Surrogate-model predictions

compound; space group; system; functional; remark; result
monoclinic HfO2; -; In_Hf substitution paired with Y replacing a Hf atom; surrogate HSE06; shallow levels aren't counted; thermodynamic +1/0 level above the valence band 0.28 eV
4H-SiC; P63mc; Pt_C-Sc_Si complex; ML-predicted HSE06; shallow levels aren't counted; ε(-1/-2) − E_V 2.8 eV
monoclinic ZrO2; -; N occupying one O site in the first coordination shell of the Mn interstitial; ML-predicted HSE06; shallow levels aren't counted; transition level for +2/+1 relative to the VBM 2.45 eV
wurtzite GaN; -; nearest-neighbor pair of an extra, interstitial manganese atom and substitutional sulfur on the nitrogen sublattice; surrogate HSE06; shallow levels aren't counted; +4/+3 thermodynamic level (from VBM) 0.17 eV